Surrogate-model predictions

Within ML-predicted hybrid DFT (HSE06), Ca on Hf's site next to interstitial N in monoclinic HfO2 (space group P21/c) (remark: shallow levels aren't counted) is found to have a (3-/-) transition level above the valence band of 3.22 eV.

A substitutional tantalum impurity complexed with a substitutional sulfur impurity (TaSi–SSi) in c-Si was studied in ML-predicted hybrid DFT (HSE06), where its complex binding energy for (S$_\text{Si}$-Ta$_\text{Si}$)$^{0}$ from S$_\text{Si}^{0}$ + Ta$_\text{Si}^{0}$ (positive if bound) equals 1.42 eV.

Within estimated hybrid DFT (HSE06), the beryllium interstitial complexed with a nitrogen-for-oxygen substitution (Be$_\text{i}$–N$_\text{O}$) in ZrHfO$_{4}$ (space group Pc) (ordered arrangement of the alloy atoms) is found to have a complex binding energy for (N$_\text{O}$-Be$_\text{i}$)$^{3+}$ from N$_\text{O}^{+}$ + Be$_\text{i}^{2+}$ (positive if bound) of 0.1 eV.

A niobium-for-indium substitution complexed with a hafnium-for-indium substitution (NbIn–HfIn) in cubic In$_{2}$O$_{3}$ was studied in estimated hybrid DFT (HSE06), where its complex binding energy for neutral pair from neutral constituents (positive if bound) equals -0.57 eV.

A nitrogen-for-oxygen substitution complexed with an aluminum-for-gallium substitution (NO–AlGa) in β-Ga$_{2}$O$_{3}$ (space group C2/m) was studied in ML-estimated hybrid DFT (HSE06), where its complex binding energy for (Al$_\text{Ga}$-N$_\text{O}$)$^{0}$ from Al$_\text{Ga}^{0}$ + N$_\text{O}^{0}$ (positive if bound) equals -0.21 eV.

Within surrogate hybrid DFT (HSE06), a silicon-for-nitrogen substitution complexed with a manganese-for-gallium substitution (SiN–MnGa) in wurtzite GaN (remark: shallow levels aren't counted) is found to have an acceptor ionization energy (-/0) of 1.84 eV.

Within estimated hybrid DFT (HSE06), the nickel interstitial complexed with a substitutional oxygen impurity (Ni$_\text{i}$–O$_\text{C}$) in diamond (C) is found to have a complex binding energy for (O$_\text{C}$-Ni$_\text{i}$)$^{2+}$ from O$_\text{C}^{+}$ + Ni$_\text{i}^{+}$ (positive if bound) of 0.5 eV.

Antimony diffusing interstitially in bulk 2H-WS$_{2}$ (space group P6$_{3}$/mmc) (q = +1) was studied in ML-predicted hybrid DFT (HSE06), where its migration barrier equals 1.1 eV.

A zirconium-for-scandium substitution complexed with an antimony-for-scandium substitution (ZrSc–SbSc) in C-type Sc$_{2}$O$_{3}$ was studied in ML-estimated hybrid DFT (HSE06) (remark: shallow levels aren't counted), where its (3-/-) transition level above the valence band equals 5.47 eV.

A calcium-for-aluminum substitution complexed with an arsenic-for-nitrogen substitution (CaAl–AsN) in wurtzite AlN (space group P6$_{3}$mc) was studied in ML-estimated hybrid DFT (HSE06) (remark: shallow levels aren't counted), where its (3+/4+) transition level below the conduction band equals 5.1 eV.

Within surrogate hybrid DFT (HSE06), Be on B's site next to Y on B's site in h-BN (space group P63/mmc) (remark: shallow levels aren't counted) is found to have a (0/+) donor level above the valence band of 0.6 eV.

C migration by the interstitial mechanism in YOF (space group R-3m) (rhombohedral, charge 0) was studied in ML-estimated hybrid DFT (HSE06), where its migration barrier equals 2.2 eV.

Cu on Zr's site next to In on Zr's site in ZrSiO4 (space group I41/amd) was studied in surrogate hybrid DFT (HSE06) (remark: shallow levels aren't counted), where its (2-/-) double acceptor level above the valence band equals 1.18 eV.

V$_\text{Zr}$-mediated Sc$_\text{Zr}$ diffusion in rocksalt ZrN (space group Fm$\bar{3}$m) was studied in ML-DFT (r2SCAN), where its migration barrier equals 4.03 eV.

The vanadium interstitial complexed with an indium-for-zinc substitution in wurtzite ZnO was studied in ML-estimated hybrid DFT (HSE06), where its complex binding energy for (In$_\text{Zn}$-vanadium$_\text{i}$)$^{3+}$ from In$_\text{Zn}^{+}$ + vanadium$_\text{i}^{2+}$ (positive if bound) equals -1.04 eV.

Within ML-hybrid DFT (HSE06), the fluorine interstitial complexed with a selenium-for-oxygen substitution (F$_\text{i}$–Se$_\text{O}$) in quartz (SiO$_{2}$) (space group P3$_{2}$21) is found to have a complex binding energy for neutral pair from neutral constituents (positive if bound) of 1.9 eV.